Estimated by a model fitted to DFT

formula & functional & remark & interfacial work of separation [J/m^2] \\
\hline
F-43m BP(100) on P63mc BeO(11-20) & estimated r2SCAN+rVV10 & - & 1.43 \\
Fm-3m NaCl(110) on I4mm Pb2ZrTiO6(110) [perovskite (100)] & estimated r2SCAN+rVV10 & - & 0.85 \\
P42/mnm MoO2(100) on P-3m1 MgCl2(0001) & estimated r2SCAN+rVV10 & this method failed a lab check: work of separation & 0.14 \\
Fm-3m HgPo(100) on R32 Ni3S2(10-11) & estimated r2SCAN+rVV10 & - & 1.14 \\
C2/m Pt3Si(11-1) on Pm-3m TmIn3(100) & estimated r2SCAN+rVV10 & - & 3.12 \\
Fm-3m HoTe (100) on top of Fm-3m Th (110) & estimated r2SCAN+rVV10 & - & 1.4 \\
P63/mmc BN(0001) on R-3m KLaS2(0001) & estimated r2SCAN+rVV10 & - & 0.21 \\
Pnma PtSi (011) on top of F-43m TiCoSb (110) & estimated r2SCAN+rVV10 & this method failed a lab check: work of separation & 2.56 \\
P-3m1 Ta2C(01-11) on P6/mmm HfB2(11-20) & estimated r2SCAN+rVV10 & - & 4.39 \\
P6$_{3}$/mmc Ru$_{2}$B$_{3}$ (10-12) on top of P4/mbm Hf$_{3}$Ge$_{2}$ (100) & estimated r2SCAN+rVV10 & - & 4.73 \\
Pm-3m ZrRh$_{3}$ (110) on top of Cmc2$_{1}$ ZrGeTe$_{4}$ (010) & estimated r2SCAN+rVV10 & this method failed a lab check: work of separation & 2.26 \\
R-3m Y$_{2}$C (0001) on top of Pnma SrCaGe (001) & estimated r2SCAN+rVV10 & this method failed a lab check: work of separation & 1.19 \\
C2/m NbAs$_{2}$ (001) on top of P2$_{1}$2$_{1}$2$_{1}$ BaGeO$_{3}$ (001) & estimated r2SCAN+rVV10 & this method failed a lab check: work of separation & 1.3 \\
I4/mmm TiAl3(112) on Pnma BaBr2(001) & estimated r2SCAN+rVV10 & this method failed a lab check: work of separation & 0.48 \\
C2/m TaTe$_{2}$ (20-1) on top of P-6m2 MoP (10-10) & estimated r2SCAN+rVV10 & - & 0.59 \\
Pm-3m HoMg (100) on top of P4/nmm LaOBr (001) & estimated r2SCAN+rVV10 & this method failed a lab check: work of separation & 0.61 \\
Fm-3m K2S(111) on C2/m MnPS3(001) & estimated r2SCAN+rVV10 & - & 0.23 \\
Pnma Sr$_{3}$SiO (100) on top of R-3c AlF$_{3}$ (11-20) & estimated r2SCAN+rVV10 & - & 0.8 \\
Ce (001) in contact with Sr-ended orthorhombic perovskite-structured SrSnO$_{3}$ (010) & estimated r2SCAN+rVV10 & this method failed a lab check: a work of adhesion's change between two substrates & 1.53 \\
R-3 MgTiO$_{3}$ (0001) on top of R-3c InF$_{3}$ (0001) & estimated r2SCAN+rVV10 & - & 1.62 \\
Fm-3m AcH$_{2}$ (110) on top of F-43m AlSb (110) & estimated r2SCAN+rVV10 & this method failed a lab check: work of separation & 1.53 \\
Fm-3m LaSe (100) on top of P4$_{2}$/mnm CrO$_{2}$ (100) & estimated r2SCAN+rVV10 & - & 2.87 \\
Cmcm CaTi$_{2}$O$_{4}$ (010) on top of Pnma Nb$_{2}$C (100) & estimated r2SCAN+rVV10 & - & 2.75 \\
R-3m Ba3V2O8(01-12) on Fm-3m Mg2Si(110) & estimated r2SCAN+rVV10 & - & 0.78 \\
I4/mmm WSi$_{2}$ (110) on top of Pm-3m LuMg (100) & estimated r2SCAN+rVV10 & - & 3.3 \\
P-3m1 Ni$_{2}$In$_{3}$ (10-10) on top of Pm-3m CoAl (110) & estimated r2SCAN+rVV10 & - & 2.69 \\
F-43m InAs(100) on Fm-3m AgCl(100) & estimated r2SCAN+rVV10 & - & 0.8 \\
Fd-3m LaRu$_{2}$ (100) on top of P2$_{1}$/m ZrSe$_{3}$ (001) & estimated r2SCAN+rVV10 & this method failed a lab check: work of separation & 1.79 \\
P6/mmm YCu$_{5}$ (11-21) on top of P6$_{3}$/mmc Ru (10-10) & estimated r2SCAN+rVV10 & - & 4.03 \\
Pm-3m NbRh$_{3}$ (111) on top of P3$_{1}$21 GeO$_{2}$ (10-10) & estimated r2SCAN+rVV10 & this method failed a lab check: work of separation & 3.36 \\
Pm-3m TmTl(100) on P4/nmm ZrS(001) & estimated r2SCAN+rVV10 & - & 2.06 \\
I4/mmm NbPd$_{3}$ (001) on top of P4/nmm AcOCl (001) & estimated r2SCAN+rVV10 & this method failed a lab check: work of separation & 0.8 \\